ML-HSEsol gives ScGaTe2 in C2/c, No. 15 an ε∞ of 14.2.
ML-DFT-r2SCAN predicts that C6H14N4S2 in P-1, No. 2 has an ε∞ of 2.82.
ML-DFT-r2SCAN predicts that Rb2Ho4Ga4Se6S7 in Cmm2 has an ε∞ of 5.29.
ML-DFT-r2SCAN gives SrBi2ZrO6 in R3 an ε∞ of 4.99.
ML-DFT-r2SCAN gives Sr3Ho2O6 in I4/mmm a high-frequency dielectric constant ε∞ (r2SCAN) of 3.61.
ML-DFT-r2SCAN predicts that RbTe2O6 in C2/m, No. 12 has an ε∞ of 4.06.
ML-DFT-r2SCAN gives RbScGeTe3 in P21/m, No. 11 a high-frequency dielectric constant ε∞ (r2SCAN) of 9.0.
ML-r2SCAN+rVV10 and PBEsol+U gives Sc4CdGe10Te17 in P21, No. 4 an ε∞ of 20.1.